amorphous indium tin silicon oxide (In0.79Sn0.12Si0.09O1.605)
functional: ML-r2SCAN+rVV10
remark: a learned potential made the glass
formation energy: -1.9 eV/atom

MgPSe3(0001) [R-3] on top of RuTe2(100) [Pa-3]
functional: ML-r2SCAN+rVV10 with HSE06 band edges
valence offset (film less substrate): -1.1 eV

trigonal NZr2 [No. 162], neutral N-site vacancy (VN), N-rich conditions
functional: ML-r²SCAN
defect formation energy: 4.2 eV

orthorhombic Br3FPu [No. 74]
functional: ML-r2SCAN+rVV10
hole mass: 2.0 m_e

amorphous hafnium strontium titanium oxide (Sr/(Hf+Sr+Ti) = 0.29, Ti/(Hf+Sr+Ti) = 0.22)
functional: ML-r2SCAN+rVV10
remark: a learned potential made the glass
density: 6.7 g/cm³

In0.8125Ga0.1875P/In0.3125Al0.3125Ga0.375P on GaAs(001)
functional: ML-HSE06 + SOC
remark: this method failed a lab check
electron barrier from the first layer into the second: 0.3 eV

BeTa in contact with ZrO2, with 7 interfacial O atoms per nm²
functional: ML-r²SCAN
remark: a learned potential made the glass
unrelaxed work of separation: 2.9 J/m²

(100)-oriented orthorhombic LiPd5Y2 surface [No. 71]
functional: ML-r²SCAN
surface energy: 1.4 J/m²

Cmc21 Ge2ON2(110) on Pmc21 AlGaN2(100) [wurtzite (11-20)]
functional: ML-r2SCAN+rVV10 with HSE06 band edges
valence offset (film less substrate): -1.1 eV

GaAl3N4 [P63mc]
functional: ML-r²SCAN
predicted band gap: 4.2 eV

amorphous As49In16Se35
functional: ML-r2SCAN with HSE06's shift
remark: a learned potential made the glass; this method failed a lab check
predicted Tauc gap: 1.0 eV

(10-11)-oriented palmierite-type Ba3O8P2 surface, from the bulk band edges
functional: ML-r²SCAN
ionization potential: 4.7 eV

tetragonal diindium selenide (In2Se) [No. 79], interchange of one In atom and one Se atom, charge: 0
functional: ML-r2SCAN+rVV10
energy to exchange two nearby atoms: 1.1 eV

junction between AlSb and InAlP (In content 75%) on a (001) GaSb substrate
functional: ML-HSE06 + SOC
remark: this method failed a lab check
hole barrier from the first layer into the second: 0.5 eV

(10-14)-oriented hexagonal CaGeSn surface [No. 194]
functional: ML-r²SCAN
work function: 3.9 eV

(91-1)-oriented monoclinic HfN4Zn2Zr surface [No. 9]
functional: ML-GGA-PBEsol
surface energy: 1.5 J/m²

Ba2ThS4 [Fmm2]
functional: ML-r2SCAN+rVV10
bulk modulus: 52 GPa

(01-12)-oriented rhombohedral In7Pd2Sn3 surface [No. 166]
functional: ML-r²SCAN
work function: 4.1 eV

La2Co5B4 [Fmmm], (012) surface
functional: ML-r²SCAN
work function: 3.3 eV

Cu2ZnGeTe4 [I-4], N on Te's site
functional: ML-r2SCAN+rVV10 with HSE06 band edges
remark: further charges may be stable
transition level above valence band (0/-1): 0.0 eV

Sr2MgIn2N4 [P21/c]
functional: ML-B3LYP
energy of formation: -0.5 eV per atom

orthorhombic AlBa [No. 62]
functional: ML-r²SCAN
predicted band gap: 0.0 eV

Pr(0001) [P6_3/mmc] covered by GeSe(100) [Pnma]
functional: ML-r2SCAN+rVV10
remark: this method failed a lab check
work of separation: 2.1 J/m²

monoclinic O6OsYb2Zn [No. 12]
functional: ML-r²SCAN
energy of formation: -2.3 eV per atom

tetragonal lead metastannate (PbSnO3) [No. 87], F atom occupying an O lattice site (FO)
functional: ML-r2SCAN with HSE06 band edges
remark: further charges may be stable
transition level above valence band (+1/0): 2.8 eV

amorphous Sb65Si16Ge13Zn6 oxide
functional: ML-r2SCAN+rVV10
remark: a learned potential made the glass
formation energy: -1.7 eV/atom

interface between Ta(110) and SnO2(101)
functional: ML-r2SCAN+rVV10
remark: this method failed a lab check
work of separation: 4.6 J/m²

junction between AlGaN (Al content 18.75%) and InAlN (In content 18.75%) on a (0001) In0.125Ga0.875N substrate
functional: ML-HSE06 + SOC
remark: this method failed a lab check
hole barrier from the first layer into the second: 0.2 eV

orthorhombic As7Fr6K19Te2 [No. 67]
functional: ML-r2SCAN+rVV10
hole mass: 4 m_e

interface between Ta(110) and ZrO2-terminated BaZrO3(001)
functional: ML-r2SCAN+rVV10 with HSE06 band edges
electron barrier: 0.9 eV

amorphous Al42Si22La21Y15 oxide
functional: ML-HSE
remark: a learned potential made the glass
predicted gap with tail states: 5.5 eV

trigonal Br8Mn2Mo2S [No. 143]
functional: ML-HSE
predicted band gap: 3.0 eV